# Surrogate-model predictions for known or invented materials (not calculations)

1. AgTi gate electrode on amorphous HfSiO4: ML-DFT-r2SCAN (remark: a learned potential made the glass; this method failed a lab check) effective work function 3.96 eV
2. crystalline WAlN2 gate electrode on amorphous HfSiO4, interfacial oxygen 2 nm⁻²: ML-DFT-r2SCAN (remark: a learned potential made the glass; this method failed a lab check) effective work function 4.51 eV
3. Ni3Pb gate electrode on amorphous SiO2: ML-DFT-r2SCAN (remark: a learned potential made the glass; this method failed a lab check) effective work function 4.12 eV
4. BiW gate electrode on amorphous ZrO2, interfacial oxygen 2 nm⁻²: ML-DFT-r2SCAN (remark: a learned potential made the glass; this method failed a lab check) effective work function 4.36 eV
5. IrPt gate electrode on amorphous ZrO2: ML-DFT-r2SCAN (remark: a learned potential made the glass; this method failed a lab check) effective work function 5.02 eV
6. Pt3Sr gate electrode on amorphous HfSiO4: ML-DFT-r2SCAN (remark: a learned potential made the glass; this method failed a lab check) effective work function 3.96 eV
7. crystalline HfIn gate electrode on amorphous HfO2, interfacial oxygen 7 nm⁻²: ML-DFT-r2SCAN (remark: a learned potential made the glass; this method failed a lab check) effective work function 3.82 eV
8. crystalline CuZrC2 on amorphous HfO2 with 7 O/nm² between them: ML-DFT-r2SCAN (remark: a learned potential made the glass; this method failed a lab check) effective work function 4.21 eV
9. Mg3Au gate electrode on amorphous SiO2: ML-DFT-r2SCAN (remark: a learned potential made the glass; this method failed a lab check) effective work function 3.37 eV
10. crystalline Sc3Zr gate electrode on amorphous SiO2: ML-DFT-r2SCAN (remark: a learned potential made the glass; this method failed a lab check) effective work function 3.33 eV
11. largely disordered RuTa gate electrode on amorphous Al2O3: ML-DFT-r2SCAN (remark: a learned potential made the glass; this method failed a lab check) effective work function 4.12 eV
12. crystalline Re gate electrode on amorphous HfO2, interfacial oxygen 4.5 nm⁻²: ML-DFT-r2SCAN (remark: a learned potential made the glass; this method failed a lab check) effective work function 4.57 eV
13. crystalline Hf3MoC4 gate electrode on amorphous Al2O3, interfacial oxygen 7 nm⁻²: ML-DFT-r2SCAN (remark: a learned potential made the glass; this method failed a lab check) effective work function 4.27 eV
14. Ni3Pt on amorphous SiO2: ML-DFT-r2SCAN (remark: a learned potential made the glass; this method failed a lab check) effective work function 4.51 eV
15. Ir3Be gate electrode on amorphous Al2O3, interfacial oxygen 7 nm⁻²: ML-DFT-r2SCAN (remark: a learned potential made the glass; this method failed a lab check) effective work function 5.65 eV
16. PbTa on amorphous HfO2: ML-DFT-r2SCAN (remark: a learned potential made the glass; this method failed a lab check) effective work function 4.23 eV
17. largely disordered BaZr on amorphous Al2O3: ML-DFT-r2SCAN (remark: a learned potential made the glass; this method failed a lab check) effective work function 3.14 eV
18. crystalline Ag3Nb on amorphous Al2O3 with 2 O/nm² between them: ML-DFT-r2SCAN (remark: a learned potential made the glass; this method failed a lab check) effective work function 4.47 eV
19. Mo3Lu on amorphous SiO2: ML-DFT-r2SCAN (remark: a learned potential made the glass; this method failed a lab check) effective work function 3.54 eV
20. Cd3Os gate electrode on amorphous SiO2: ML-DFT-r2SCAN (remark: a learned potential made the glass; this method failed a lab check) effective work function 3.74 eV
21. largely disordered TaZr gate electrode on amorphous ZrO2: ML-DFT-r2SCAN (remark: a learned potential made the glass; this method failed a lab check) effective work function 3.66 eV
22. crystalline GaNb gate electrode on amorphous ZrO2, interfacial oxygen 2 nm⁻²: ML-DFT-r2SCAN (remark: a learned potential made the glass; this method failed a lab check) effective work function 3.99 eV
23. NbW gate electrode on amorphous SiO2: ML-DFT-r2SCAN (remark: a learned potential made the glass; this method failed a lab check) effective work function 3.96 eV
24. crystalline W3VC4 gate electrode on amorphous HfO2, interfacial oxygen 7 nm⁻²: ML-DFT-r2SCAN (remark: a learned potential made the glass; this method failed a lab check) effective work function 4.47 eV